Surrogate-model predictions

Q: What does ML-predicted r²SCAN give for vacancy-assisted diffusion of substitutional Se on O sites in α-quartz silica (net charge 0)?
A: The migration barrier is 4.95 eV.

Q: What does ML-estimated HSE give for vanadium (V, which isn't a vacancy) on Si's site next to interstitial vanadium (V, which isn't a vacancy) in diamond cubic Si [Fd-3m]?
A: The E_bind for neutral pair from neutral constituents (energy released on pairing) is 1.5 eV.

Task: estimate the estimated HSE result for a complex of a substitutional Ca impurity at the Hf site and a Be interstitial defect (Ca_Hf–Beᵢ) in monoclinic hafnia.
Answer: E_bind for neutral pair from neutral constituents (energy released on pairing) 7.71 eV

Task: estimate the ML-estimated HSE result for a complex of a substitutional Mn impurity at the La site and a Fe interstitial defect (Mn_La–Feᵢ) in A-lanthana (remark: shallow levels aren't counted).
Answer: (0/+1) defect level above the top of the valence band 2.64 eV

Q: What does surrogate HSE give for N on C's site next to interstitial K in C [Fd-3m] (remark: shallow levels aren't counted)?
A: The (0/+1) defect level above the top of the valence band is 2.76 eV.

Q: What does ML-estimated HSE give for a complex of a substitutional B impurity at the Al site and a substitutional C impurity at the O site (B_Al–C_O) in α-aluminum oxide [R-3c, rhombohedral] (remark: shallow levels aren't counted)?
A: The (+4/+6) defect level above the top of the valence band is 0.86 eV.

Q: What does ML-estimated HSE give for a complex of a substitutional Sr impurity at the Ga site and a substitutional Zn impurity at the Ga site (Sr_Ga–Zn_Ga) in wurtzite gallium nitride?
A: The E_bind for n-type limit, EF = Ec (energy released on pairing) is -0.41 eV.

Q: What does estimated r²SCAN give for Mo migration by the interstitial mechanism in SiC [P63mc] (4H, charge +2)?
A: The migration barrier is 2.98 eV.